# Estimates from a network trained on simulations for materials that may not exist (not first-principles results)

1. MnFe2Cl8 (Pc): ML-r2SCAN+U+rVV10 electron band mass 34 m_0
2. CeSb3Se6 (P21/m, no. 11): ML-r2SCAN+rVV10 electron band mass 0.57 m_0
3. K2Cs3SiAs3 (Pnma, no. 62): ML-r2SCAN+rVV10 electron band mass 0.81 m_0
4. BaCdSbF (P4/nmm): ML-r2SCAN+rVV10 electron band mass 0.224 m_0
5. Te7H7ClO3S (P-1, no. 2): ML-r2SCAN+rVV10 electron band mass 0.64 m_0
6. RbF4 (P212121, no. 19): ML-r2SCAN+U electron band mass 18.2 m_0
7. Ni2La3Sb3O14 (R-3m, no. 166): ML-r2SCAN+U electron band mass 0.44 m_0
8. HgCu2BeCs4Cl12 (P21, no. 4): ML-r2SCAN+rVV10 electron band mass 12.8 m_0
9. CsNO3 (Pnma, no. 62): ML-r²SCAN electron band mass 4.6 m_0
10. PuLa2Rb3Se6 (P42/m, no. 84): ML-r2SCAN+rVV10 electron band mass 20.9 m_0
11. Fe6Y2Cd4O15 (Fmm2, no. 42): ML-r2SCAN+U electron band mass 0.50 m_0
12. MoAl2O6 (P42/mnm, no. 136): ML-r²SCAN electron band mass 1.08 m_0
13. C22H18CoN2O10 (P-1): ML-r2SCAN+rVV10 electron band mass 5.9 m_0
14. Sr6Te3Se2S (C2/m, no. 12): ML-r2SCAN+rVV10 electron band mass 0.39 m_0
15. ThIn3Ga7Te9Se3 (I4mm): ML-r²SCAN electron band mass 0.52 m_0
16. TaTiBaRbO6 (P3m1, no. 156): ML-r²SCAN electron band mass 0.94 m_0
17. Ga3TlCl8 (C2/m, no. 12): ML-r2SCAN+rVV10 electron band mass 1.42 m_0
18. C32K16I2N8Sn (P-1, no. 2): ML-r2SCAN+rVV10 electron band mass 1.47 m_0
19. Mn2ZnF6 (Pnnm, no. 58): ML-r2SCAN+U electron band mass 0.53 m_0
20. NbRbCl6 (C2/c, no. 15): ML-r2SCAN+rVV10 electron band mass 4.0 m_0
21. orthorhombic La(CO3)(OH) (P212121, no. 19): ML-r²SCAN electron band mass 12.3 m_0
22. PtPd2P4S2 (P212121, no. 19): ML-r2SCAN+rVV10 electron band mass 0.56 m_0
23. MoSb4O12 (I4/mmm, no. 139): ML-r2SCAN+U electron band mass 0.40 m_0
24. Re2TlAgO8 (P-3m1, no. 164): ML-r2SCAN+rVV10 electron band mass 3.1 m_0
25. NaLi2InGa2Cl12 (Cc): ML-r2SCAN+rVV10 electron band mass 1.14 m_0
26. Pr2GeO5 (Pnma): ML-r²SCAN electron band mass 0.52 m_0
27. NH4PO2N2H4 (Pbca, no. 61): ML-r2SCAN+rVV10, without spin-orbit coupling, over all directions electron band mass 0.54 m_0
28. BeRb2Cs2As2 (R-3m, no. 166): ML-r2SCAN+rVV10 electron band mass 0.28 m_0
29. Mo2YFrO8 (P-1, no. 2): ML-r²SCAN electron band mass 5.6 m_0
30. In5Ge6N9 (Imma, no. 74): ML-r²SCAN electron band mass 0.44 m_0
31. Ba3Ge2As4 (C2/c): ML-r2SCAN+rVV10 electron band mass 0.45 m_0
32. C16H23N3O5 (P1, no. 1): ML-r2SCAN+rVV10 electron band mass 9.7 m_0